Estimates from a network trained on simulations for known or invented materials (not simulated directly).

With ML-r²SCAN, we obtain for a neutral C vacancy in Ti12Co6Sn4Ge2C3 (P-6m2) (C-rich) a formation energy of 2.09 eV.

With ML-HSE06+SOC, we obtain for the GaP0.0625As0.9375–Al0.4375In0.5625P heterointerface, (001) orientation, at the in-plane lattice constant of GaAs (remark: this method failed a lab check) a hole barrier from the first layer into the second of 0.68 eV.

With ML-HSE06, we obtain for Gd2MgIrO6 (P21/c) an electronic permittivity of 4.99.

Calculations on Ti5Pt2Ga8 (Immm) with ML-r²SCAN yield a bulk modulus of 137 GPa.

With ML-r²SCAN, we obtain for a (001)-oriented surface of GaMgO4Sc (Imma) an ionization potential of 6.63 eV.

With ML-r2SCAN+rVV10 with HSE06 band edges, we obtain for a tetragonal TiAl(001)/tetragonal MgF2(110) stack (remark: this method failed a lab check) an electron barrier of 2.24 eV.

With ML-HSE06, we obtain for the (101) surface of Ni3SiO4F2 (Pnma) (from the bulk band edges) an ionization potential of 7.27 eV.

Calculations on a (010)-oriented surface of BeNiTe2 (Pmm2) with ML-r²SCAN yield a surface energy of 0.22 J/m2.

With ML-r²SCAN, we obtain for the (10-10) surface of CaSn2 (P6/mmm) a work function of 3.79 eV.

With ML-r²SCAN, we obtain for the (100) surface of VCu3PO8 (P21/c) a surface energy of 0.61 J/m2.

With ML-r2SCAN+rVV10, we obtain for amorphous Ta56Zr44 oxide (remark: a learned potential made the glass) a Young's modulus of 110 GPa.

Calculations on monolayer α-In2Se3 (octahedral In down) on Re(0001) with ML-r2SCAN+rVV10 with HSE06 band edges (remark: this method failed a lab check) yield an electron barrier of -0.20 eV.

With an ML model of the study of adsorption in HSE06+D4 (starting from r2SCAN's structures), we obtain for the (01-13) surface of Ce3C2B (P-3m1) an adsorption energy of H2O by HSE06+D4 of -0.83 eV.

With ML-r²SCAN, we obtain for Mn4Si3 (P2/m) a plasma frequency of 2.56 eV.

Calculations on amorphous hafnium zirconium lanthanum oxynitride (Zr/(Hf+Zr+La) = 0.3, La/(Hf+Zr+La) = 0.23, N/(N+O) = 0.38) with ML-r²SCAN (remark: a learned potential made the glass) yield a static dielectric constant of 25.3.

Calculations on Si(001) covered by CaAg with ML-r²SCAN yield an interface energy of -0.01 J/m².